ML estimates for real and hypothetical materials (not first-principles results).

At the ML-r2SCAN+rVV10 level, an orthorhombic LaAsTe(100)/cubic KMgF3(100) stack shows an interface dipole of 0.16 eV.